Calculated results with some random noise added

| Formula | Symmetry | System | Functional | Remark | Result |
|---|---|---|---|---|---|
| 4H-SiC | P63mc | Mg on Si's site next to vanadium (V, which isn't a vacancy) on Si's site | approximate HSE06 | - | E_bind (positive means attraction) for Mg_{Si}^{1-} + vanadium_{Si}^{1+} ⇌ (Mg_{Si}-vanadium_{Si})^{0} 0.81 eV |
| alpha-Al2O3 | - | Ti on Al's site next to interstitial H | approximate HSE06 | - | complex binding energy for total charge +1 0.28 eV |
| 2H-AlN | - | B_Al-Be_Al complex | approximate HSE06 | the host may rearrange around B_Al–Be_Al(+1) | ε(+1/0) above the valence band maximum 0.17 eV |
| monoclinic HfO2 | P21/c | Sc on the Hf sublattice directly beside the In-on-Hf substitution | approximate HSE06 | the host may rearrange around In_Hf–Sc_Hf(+1); the host may rearrange around In_Hf(+1) | energy released by the reaction In_Hf(+1) + Sc_Hf(0) → In_Hf–Sc_Hf(+1) 0.42 eV |